All results below come from a machine-learned surrogate that estimates what the named method would give; none is a calculation or measurement. Some random noise has been added.

Turning to a vacant site bordered by one Be in substitutional positions in germanium after capturing one N atom in an interstitial position (remark: all defects neutral), the ML-HSE06 incremental interstitial binding energy amounts to 3.8 eV.
[ML-HSE06] The capture energy (drop in energy on adding one neutral interstitial to the neutral cluster) for a complex of one vacancy and two B on adjoining lattice sites in silicon with an interstitial Co atom attached is 2.4 eV.
Density functional theory with ML-r2SCAN puts the best-site segregation energy for the Si_Ge substitutional defect at the buried interface of Bi (arsenic type)-covered Ge(111) (remark: an idealized interface) at 0.21 eV.
Density functional theory with ML-HSE06 puts the pair dissociation energy (energy needed to split the neutral pair into isolated neutral defects) for the Na interstitial and the Na_i defect side by side in SiGe (F-43m) at 0.7 eV.
Here the separation energy per unit area (after relaxation, impurity kept on the side that minimizes the energy) for Ir(111) on KCl(001) (rock salt structure) with 5.1 atoms of C per square nanometre trapped beneath the film (remark: not checked against measurements) is given by ML-r2SCAN as 0.07 J/m².
Entry for ZrO2 (P21/c) with In on the Zr sublattice sitting right next to one C atom in an interstitial position: ML-HSE06 association energy (energy released on pairing, with all species neutral) = 2.05 eV.
The table lists the ML-HSE06 neutral-pair binding energy for a pair of adjacent defects in GaN (P63mc) comprising one C atom in place of a host N atom and one N atom in an interstitial position as 2.43 eV.
For the Au(001)/IrO2(101) (rutile structure) interface after the addition of F impurities at 1.1e15 cm⁻² (remark: this method has passed no lab check, and failed one on pairs that react), ML-r2SCAN+rVV10 gives the relaxed separation energy per unit area as about 2.2 J/m².
Property: pair binding energy (energy of the isolated neutral defects minus that of the neutral pair); system: an extra Zn atom on the monolayer taken up by a single Se vacancy in monolayer MoSe2; ML-HSE06 value: 2.79 eV.
We report the ML-HSE06 binding energy (neutral pair relative to its separate neutral parts, positive if bound) for the Nb_Ge substitutional defect and an interstitial Zn atom in adjacent positions in the Ge lattice as about 1.3 eV.
The ML-HSE06 number for the defect binding energy (pair and separate parts all uncharged, positive means bound) of a defect pair in SiGe (F-43m) with the Ta_Ge substitutional defect next to a single Sr atom replacing Si is 3.12 eV.
Next is wurtzite AlN with a single Hf interstitial sitting right next to one Sc atom in place of a host Al atom, where ML-HSE06 puts the binding energy (cost of moving the two defects far apart, all species neutral) at 0.53 eV.
We report the ML-HSE06 capture energy (drop in energy on adding one neutral interstitial to the neutral cluster) for the N interstitial bound to a dopant-vacancy complex of composition Te2V in Si as 3.0 eV.
For the first-neighbour pair formed by the Ca_In substitutional defect and the Se_O substitutional defect in bixbyite In2O3, ML-HSE06 gives the binding energy (drop in energy from two distant neutral defects to one neutral pair) as 0.8 eV.
The short answer is that the ML-HSE06 binding energy (drop in energy from two distant neutral defects to one neutral pair) for Na substituting for Ge with a single Pt atom replacing Ge as its nearest neighbour in germanium is 1.0 eV.
We consider the defect in Si made by adding a single N interstitial to a monovacancy with four B substituted in its first shell (remark: all defects neutral), for which the ML-HSE06 incremental interstitial binding energy is 2.2 eV.
ML-r2SCAN predicts the interfacial dopant segregation energy for an extra Zr atom between lattice sites located at the Si(111)/PdGe boundary (remark: an idealized interface) to be -1.7 eV.
The value we adopt for the ML-HSE06 interstitial trapping energy (energy before capture minus energy after, neutral charge states throughout) of one Ru atom in an interstitial position bound to the Zn3V complex in germanium is about 2.37 eV.
